| Formula | Space group | System | Theory | Remark | Result |
|---|---|---|---|---|---|
| Ti$_{3}$CoNi$_{2}$ (01$\bar{1}$3) surface | No. 164 | - | ML-r²SCAN | - | specific surface energy 2.08 J/m² |
| Be2SnGeP4 | I-4 | at 300 K | ML-r²SCAN | - | κ$_{L}$ (isotopically pure) 45 W m⁻¹ K⁻¹ |
| C$_{16}$H$_{19}$BrO$_{3}$S | No. 2 | - | ML-r2SCAN+rVV10 | - | average electron effective mass 7.8 m₀ |
| K$_{44}$Al$_{14.7}$O$_{36}$N$_{5.4}$ glass | - | - | ML-r2SCAN+rVV10 | a learned potential made the glass | Young's modulus (Y) 35.4 GPa |
| NaAc$_{2}$WO$_{6}$ (0001) surface | No. 148 | - | ML-r²SCAN | - | ionization energy 1.70 eV |
| K$_{3}$LiMo$_{3}$Se$_{5}$ | No. 2 | - | ML-r2SCAN and r2SCAN+rVV10 | - | high-frequency relative permittivity 7.15 |
| C$_{6}$H$_{8}$ClCuN$_{2}$ (1 0 0) surface | No. 15 | from the bulk band edges | ML-r2SCAN+rVV10 | - | ionization energy 4.05 eV |
| Ga | I41/amd | dilute Mn solute | ML-r²SCAN | - | solution enthalpy referenced to the pure solute element -0.05 eV |
| Pd$_{3}$Ba/a-ZrO$_{2}$ | - | - | ML-r²SCAN | a learned potential made the glass; this method failed a lab check | effective work function of the metal on the dielectric 3.91 eV |
| Ca$_{3}$Zn$_{2}$Ga$_{9}$ | No. 71 | - | ML-r²SCAN | - | formation energy per atom -0.38 eV atom⁻¹ |
| SnHBr3 | P21/c | (100) surface | ML-r2SCAN+rVV10 | - | specific surface energy 0.14 J/m² |
| AgHg$_{2}$AlTe$_{4}$ | No. 121 | mercury-site hafnium | ML-HSE | further charges may be stable | ε(+/0) − E$_{v}$ 0.92 eV |
| ScSbH$_{4}$O$_{5}$ | No. 1 | at T = 300 K | ML-r2SCAN+rVV10 | - | κ$_{L}$ (isotopically pure) 2.32 W m⁻¹ K⁻¹ |
| amorphous Si41Hf35La14Fe10 oxide | - | - | ML-r2SCAN with HSE06's shift | a learned potential made the glass; this method failed a lab check | estimated optical gap E$_{opt}$ from Tauc extrapolation 5.11 eV |
| GaN/a-Zr$_{0.8}$Sm$_{0.2}$O$_{1.38}$N$_{0.35}$ interface | - | - | ML-r2SCAN with hybrid band edges | a learned potential made the glass; this method failed a lab check; 4f levels left out | electron tunneling barrier 0.95 eV |
| B-Te-O glass (cation ratio B:Te = 80:20) | - | - | ML-r2SCAN+rVV10 | a learned potential made the glass | formation energy per atom -2.18 eV atom⁻¹ |
| Ca$_{2}$OsAl$_{2}$ (1 0 0) surface | No. 12 | - | ML-r²SCAN | - | specific surface energy 0.73 J/m² |
| film of Ti$_{3}$B$_{4}$(001) (Immm) on BAsO$_{4}$(100) (I$\bar{4}$) | - | - | ML-r2SCAN+rVV10 with HSE06 band edges | this method failed a lab check | E$_{c}$ − E$_{F}$ at the interface 1.84 eV |
| TlW/a-ZrO$_{2}$, interfacial oxygen 4.5 nm⁻² | - | - | ML-r²SCAN | a learned potential made the glass | unrelaxed interfacial separation energy per unit area 1.99 J/m² |
| Rh(111) (Fm$\bar{3}$m) covered by LaScO$_{3}$(100) (Pnma) | - | - | ML-r2SCAN+rVV10 | this method failed a lab check | separation work 1.97 J/m² |
| Si-La-O glass (cation ratio Si:La = 78:22) | - | - | ML-HSE | a learned potential made the glass | estimated electronic band gap taking tail states into account 5.83 eV |
| NiTi$_{3}$Pb$_{2}$(PO$_{4}$)$_{6}$ | No. 1 | - | ML-r2SCAN+U | - | modulus of elasticity in shear 46.5 GPa |
| Ca$_{3}$Nb$_{2}$Ni$_{3}$MoO$_{14}$ (10$\bar{1}$2) surface | No. 156 | from the bulk band edges | ML-HSE | - | ionization energy 7.05 eV |
| La5ON4 | Immm | neutral O vacancy, O-rich | ML-r²SCAN | - | formation enthalpy 6.39 eV |